Approximate values from a learned model for known or invented materials (not calculations)

## amorphous In₅₄Te₄₆
ML-r2SCAN+rVV10 results
remark: a learned potential made the glass
mean nearest-neighbour bond distance: 2.884 angstrom

## Na2SnF6 in P42/mnm
ML-r²SCAN results
electronic polarisability: 7.1 Å³ per formula unit

## SrPd2Al2 in P4/nmm
ML-r²SCAN results
figure of merit ρ0λ: 13.1 ×10⁻¹⁶ Ω m²

## Rb₂PdAs₂S₆ in #147
ML-HSE results
estimated lowest direct bandgap including spin-orbit interaction: 1.73 eV